cubic BN(110)/hexagonal Ti(101̄0) stack by ML-r2SCAN+rVV10 (remark: this method failed a lab check) → separation work 3.67 J/m2
tetragonal LaCuOS(001)/tetragonal Ca₄Bi₂O(001) stack, fit 2 by ML-r2SCAN+rVV10 (remark: this method failed a lab check) → separation work 1.20 J/m2
cubic MgIn₂S₄(100)/trigonal SiO₂(101̄0) stack by ML-r2SCAN+rVV10 (remark: this method failed a lab check) → separation work 2.10 J/m2
cubic CuS₂(100)/hexagonal Al₄SiC₄(101̄0) stack by ML-r2SCAN+rVV10 (remark: this method failed a lab check) → separation work 1.78 J/m2